Neural-network predictions for materials that may not exist

Within ML-r²SCAN with HSE06's shift, 68.1Nb₂O₅-31.9BaO glass (mol%) (remark: a learned potential made the glass; this method failed a lab check) is found to have an estimated Tauc gap of 4.30 eV.
Within ML-r²SCAN with HSE06's shift, Si₀.₅₉Al₀.₄₁O₁.₂₁₈N₀.₃₈₅ glass (remark: a learned potential made the glass; this method failed a lab check) is found to have an estimated Tauc gap of 5.64 eV.
amorphous Al26Zr26La25Te23 oxide was studied in ML-r²SCAN with HSE06's shift (remark: a learned potential made the glass; this method failed a lab check), where its estimated Tauc gap equals 4.20 eV.
Hf₀.₆₈Al₀.₃₂O₁.₅₀₃N₀.₂₂₅ glass was studied in ML-r²SCAN with HSE06's shift (remark: a learned potential made the glass; this method failed a lab check), where its estimated Tauc gap equals 4.41 eV.
Within ML-r²SCAN with HSE06's shift, Sr₈S₆₆Te₂₆ glass (remark: a learned potential made the glass; this method failed a lab check) is found to have an estimated Tauc gap of 1.19 eV.
68Y₂O₃-32Sc₂O₃ glass (mol%) was studied in ML-r²SCAN with HSE06's shift (remark: a learned potential made the glass; this method failed a lab check), where its estimated Tauc gap equals 5.32 eV.
amorphous Si79Y16Ca5 oxide was studied in ML-r²SCAN with HSE06's shift (remark: a learned potential made the glass; this method failed a lab check), where its estimated Tauc gap equals 6.70 eV.
Within ML-r²SCAN with HSE06's shift, Si₀.₅₄Ca₀.₃₂B₀.₀₇Zr₀.₀₇O₁.₀₃₉N₀.₄₀₄ glass (remark: a learned potential made the glass; this method failed a lab check) is found to have an estimated Tauc gap of 4.54 eV.
Within ML-r²SCAN with HSE06's shift, Ca₀.₄₉B₀.₃Si₀.₂₁O₁.₀₀₆N₀.₂₃₆ glass (remark: a learned potential made the glass; this method failed a lab check) is found to have an estimated Tauc gap of 5.22 eV.
Within ML-r²SCAN with HSE06's shift, amorphous Nb67Si29Ti4 oxide (remark: a learned potential made the glass; this method failed a lab check) is found to have an estimated Tauc gap of 4.33 eV.
Within ML-r²SCAN with HSE06's shift, 69.9SiO₂-22.6GeO₂-7.5Sc₂O₃ glass (mol%) (remark: a learned potential made the glass; this method failed a lab check) is found to have an estimated Tauc gap of 6.04 eV.
28.2La₂O₃-55.1WO₃-16.7BaO glass (mol%) was studied in ML-r²SCAN with HSE06's shift (remark: a learned potential made the glass; this method failed a lab check), where its estimated Tauc gap equals 4.61 eV.
amorphous S35Se65 was studied in ML-r²SCAN with HSE06's shift (remark: a learned potential made the glass; this method failed a lab check), where its estimated Tauc gap equals 1.73 eV.
Within ML-r²SCAN with HSE06's shift, 69.4TiO₂-15.6Nb₂O₅-11.6SiO₂-3.5WO₃ glass (mol%) (remark: a learned potential made the glass; this method failed a lab check) is found to have an estimated Tauc gap of 4.09 eV.
amorphous As53Sb11Zn36 was studied in ML-r²SCAN with HSE06's shift (remark: a learned potential made the glass; this method failed a lab check), where its estimated Tauc gap equals 0.92 eV.
Within ML-r²SCAN with HSE06's shift, As₁₁P₁₀Si₇₉ glass (remark: a learned potential made the glass; this method failed a lab check) is found to have an estimated Tauc gap of 1.37 eV.